A fitted model's guesses for materials that may not exist (not simulated directly).

[ML-DFT-r2SCAN] La2Au6AsSi in Immm: lowest volume plasmon energy E_p = 12 eV
[ML-DFT-r2SCAN] Tm3Ni6Si2 in Im-3m: lowest volume plasmon energy E_p = 16 eV
[ML-DFT-r2SCAN] YIn in Pmma: lowest volume plasmon energy E_p = 12 eV
[ML-DFT-r2SCAN] Sc2CrCu3 in P-1: lowest volume plasmon energy E_p = 13 eV
[ML-DFT-r2SCAN] Nb8V3Mo in P3m1: lowest volume plasmon energy E_p = 11 eV
[ML-DFT-r2SCAN] Al12Fe3Ni9Ag8As4 in P1: lowest volume plasmon energy E_p = 16 eV
[ML-DFT-r2SCAN] Zr8Al6CuTe in Cmcm: lowest volume plasmon energy E_p = 16 eV
[ML-DFT-r2SCAN] Sr6Hf2Al3Sn3S18 in P2/m: lowest volume plasmon energy E_p = 4 eV
[ML-DFT-r2SCAN] HfTiCPt in F-43m: lowest volume plasmon energy E_p = 14 eV
[ML-DFT-r2SCAN] TiNi4Ga5 in P4/mmm: lowest volume plasmon energy E_p = 17 eV
[ML-r2SCAN+rVV10] Sn6As2Se3S in C2/m: lowest volume plasmon energy E_p = 16 eV
[ML-DFT-r2SCAN] Cu2Al2Ga in I4/mmm: lowest volume plasmon energy E_p = 15 eV
[ML-DFT-r2SCAN] ZnIr2 in Pm: lowest volume plasmon energy E_p = 19 eV
[ML-DFT-r2SCAN] HoNiGe2 in P4/nmm: lowest volume plasmon energy E_p = 17 eV
[ML-DFT-r2SCAN] MnTcAs2 in P-3m1: lowest volume plasmon energy E_p = 21 eV
[ML-DFT-r2SCAN] YZrRuIr in P4mm: lowest volume plasmon energy E_p = 12 eV
[ML-DFT-r2SCAN] LaSi2MgGe in P4/nmm: lowest volume plasmon energy E_p = 15 eV
[ML-DFT-r2SCAN] Pt2V4W5 in P-1: lowest volume plasmon energy E_p = 15 eV
[ML-r2SCAN+rVV10] Ca3Nd12In6As19 in Immm: lowest volume plasmon energy E_p = 15 eV
[ML-DFT-r2SCAN] Sr2Rh2Al in C2/c: lowest volume plasmon energy E_p = 9 eV
[ML-DFT-r2SCAN] Y7Al3N2 in Cmmm: lowest volume plasmon energy E_p = 13 eV
[ML-r2SCAN+rVV10] Y4PdPtZn2 in Pmc21: lowest volume plasmon energy E_p = 13 eV
[ML-DFT-r2SCAN] Sr2Pt2Sn in Fdd2: lowest volume plasmon energy E_p = 11 eV
[ML-DFT-r2SCAN] MnCoMg2 in P4/mmm: lowest volume plasmon energy E_p = 13 eV